Estimated by a model fitted to DFT

According to ML-predicted r²SCAN+rVV10, Zr3AlN(021) (Cmcm)/La(111) (Fm-3m) has an interface separation energy of 2.66 J/m^2.
According to ML-predicted r²SCAN+rVV10, Ru(10-10) (P6_3/mmc)/Nb21S8(100) (I4/m) has an interface separation energy of 4.48 J/m^2.
According to ML-predicted r²SCAN+rVV10, P6222 NbSi2(10-10) on P63/mmc Sm(0001) has an interface separation energy of 3.09 J/m^2.
According to ML-predicted r²SCAN+rVV10, RuIn3(101) (P4_2/mnm)/Sr2SnS4(100) (Ama2) has an interface separation energy of 0.94 J/m^2.
According to ML-predicted r²SCAN+rVV10, I4/mmm Pt2Si(112) on Pm-3m SrMg(100) has an interface separation energy of 3.24 J/m^2.
At the ML-predicted r²SCAN+rVV10 level, Ag3Sn(001) (Pmmn)/RuAs2(101) (Pnnm) (remark: this method failed a lab check: work of separation) shows an interface separation energy of 1.78 J/m^2.
At the ML-predicted r²SCAN+rVV10 level, Ga2O3(10-11) (R-3c)/BaMg2As2(0001) (P-3m1) shows an interface separation energy of 1.68 J/m^2.
At the ML-predicted r²SCAN+rVV10 level, YbPd(110) (Pm-3m)/PtCoO2(0001) (R-3m) shows an interface separation energy of 4.24 J/m^2.
According to ML-predicted r²SCAN+rVV10, Ti(0001) on V-ended VB2(0001) (aluminium diboride structure) (remark: this method has passed no lab check, and failed one on pairs that react) has a work of interfacial separation per unit area of 5.02 J/m^2.
At the ML-predicted r²SCAN+rVV10 level, CuInS2(110) (I-42d)/Pb2OClF(010) (Cmme) shows an interface separation energy of 0.49 J/m^2.
At the ML-predicted r²SCAN+rVV10 level, CuSe2(010) (Pnnm)/Y3Ge4(001) (Cmcm) shows an interface separation energy of 2.02 J/m^2.
According to ML-predicted r²SCAN+rVV10, Pnnm FeSe2(101) on P42/mnm GeO2(110) has an interface separation energy of 0.43 J/m^2.
According to ML-predicted r²SCAN+rVV10, HoAs(100) (Fm-3m)/NbP(001) (I4_1md) has an interface separation energy of 2.49 J/m^2.
According to ML-predicted r²SCAN+rVV10, Pd(111) in contact with ZrN(110) (remark: this method has passed no lab check, and failed one on pairs that react) has a work of interfacial separation per unit area of 3.82 J/m^2.
According to ML-predicted r²SCAN+rVV10, HfSi2(001) (Cmcm)/PbS(100) (Fm-3m) (remark: this method failed a lab check: work of separation) has an interface separation energy of 1.1 J/m^2.
According to ML-predicted r²SCAN+rVV10, Li2PdO2(011) (Immm)/4H SiC(10-10) has an interface separation energy of 1.85 J/m^2.
At the ML-predicted r²SCAN+rVV10 level, NaHF2(01-12) (R-3m)/ThO2(111) (Fm-3m) shows an interface separation energy of 0.63 J/m^2.
At the ML-predicted r²SCAN+rVV10 level, Po(100) (Pm-3m)/Ti6O(0001) (P-31c) shows an interface separation energy of 2.75 J/m^2.
According to ML-predicted r²SCAN+rVV10, As2Se3(010) (P2_1/c)/Mg3NF3(100) (Pm-3m) has an interface separation energy of 0.3 J/m^2.
According to ML-predicted r²SCAN+rVV10, IrO2(110) (P4_2/mnm)/VB(010) (Cmcm) has an interface separation energy of 4.63 J/m^2.
According to ML-predicted r²SCAN+rVV10, HfS3(001) (P2_1/m)/RuP2(010) (Pnnm) has an interface separation energy of 0.4 J/m^2.
At the ML-predicted r²SCAN+rVV10 level, Ti(0001) (P6_3/mmc)/Co2FeAl(110) (Fm-3m) shows an interface separation energy of 4.88 J/m^2.
According to ML-predicted r²SCAN+rVV10, Nb(110) in contact with Pt-terminated PtCoO2(0001) (remark: this method has passed no lab check, and failed one on pairs that react) has a work of interfacial separation per unit area of 6.67 J/m^2.
At the ML-predicted r²SCAN+rVV10 level, MgO(100) (Fm-3m)/BaMg2P2(10-11) (P-3m1) shows an interface separation energy of 0.5 J/m^2.